Estimates, from a fitted model

compound | ML-estimated band gap [electron-volts]
rhombohedral HoBr1.8Cl1.2 (R-3), 5.29
MgLi1.9Na0.1SnS4, 3.16
EuBe2Sb2, 0.59
NaNTeO5, 3.34
La2SrTe5O14, 3.83
LaN5Ge0.45Si2.55, 4.38
I4/mmm BaBiSe2Br, 1.16
CdO0.95F0.05, 2.64
Cs2Cu2GeS4, 2.72
Cu2CdSn0.9Ge0.1S4, 1.44
Ag2Zn0.9Cd0.1SnS4, 1.94
SiAuAs, 1.00
Bi0.7Sm0.3BSb2O8, 3.17
MgGeCoN3, 2.20
CuC0.952S0.952N0.9Br0.1, 3.75
orthorhombic SrPrAgS3 (Pnma), 2.50
Pb3Bi2(PO4)4, 3.73
Sn2GeSe4, 1.16
TmP2BiO8, 4.38
RbCd0.97Zn0.03CO3F, 5.11
Hf0.4Sn0.6TiO4, 3.35
KEuP0.4As0.6Se4, 1.35
HgOAu, 1.50
CsGdCdS3, 3.51
Tb4SbGa0.75In0.25S9, 2.16
Cs2AgGaCl6, 3.95
Li0.32Bi0.4As1.6Se3, 1.05
Ni0.997Fe0.003O, 3.80
KAg2Sb, 0.77
SrPbS3, 1.48
BaAg1.9Cu0.1GeSe4, 1.58
Sr2ZnO2H2Se2, 3.33